At the ML-r2SCAN+U level, cubic HfP2O7 in Pa-3 shows a heat of formation of -2.9 eV/atom.
At the ML-r2SCAN0 level, trigonal Zn8Ga2O11 in P-3m1 shows a heat of formation of -1.7 eV/atom.
At the ML-DFT-LDA level, Pt2Zn in I4/mmm shows a heat of formation of -0.4 eV/atom.
At the ML-r2SCAN+rVV10 level, rhombohedral Li2Ca2HgSn2S6 in R3m shows a heat of formation of -1.3 eV/atom.
At the ML-r2SCAN meta-GGA level, monoclinic RbAg3Se2 in C2/m shows a heat of formation of -0.5 eV/atom.
According to ML-r2SCAN meta-GGA, tetragonal Ta4NiGe in I422 has a heat of formation of -0.4 eV/atom.
According to ML-r2SCAN meta-GGA, orthorhombic K2Th2Se5 in Cmc21 has a heat of formation of -1.9 eV/atom.
According to ML-r2SCAN meta-GGA, trigonal Ta3CuO in P-3m1 has a heat of formation of -0.7 eV/atom.
At the ML-r2SCAN0 level, triclinic Y16CoPo7O48 in P1 shows a heat of formation of -2.5 eV/atom.
According to ML-r2SCAN meta-GGA, rhombohedral HfV6O12 in R-3 has a heat of formation of -2.8 eV/atom.
According to ML-r2SCAN meta-GGA, hexagonal Mg4Si5Ge5N16 in P-6 has a heat of formation of -0.8 eV/atom.
At the ML-GGA-PBEsol level, tetragonal TaPt6Rh in P4/mmm shows a heat of formation of -0.4 eV/atom.